Calculated results with some random noise added

We ran approximate HSE06 on a complex of H at an interstitial site and the N vacancy at nearest-neighbour separation in wurtzite AlN (P63mc) (remark: the atom fills the vacancy) and found that its +2/0 level, VBM-referenced is 3.57 eV.
We ran approximate HSE06 on the C_O-V_O pair in low quartz (SiO2) (remark: C_O–v_O(+2) has rearranged away from the named sites; the host may rearrange around C_O–v_O(+2); a lower state of C_O–v_O(+2) may be missing; C_O–v_O(+2) may not be converged; C_O–v_O(+1) has rearranged away from the named sites) and found that its ε(+2/+1) − E_V is 1.19 eV.
When interstitial Si in c-Si is calculated with approximate HSE06, the +2/0 thermodynamic level (from VBM) is 0.63 eV.
When C occupying one Ga site directly beside C substituting for Ga in wurtzite GaN (P63mc) is calculated with approximate HSE06, the ε(+3/+2) above the valence band maximum is 0.26 eV.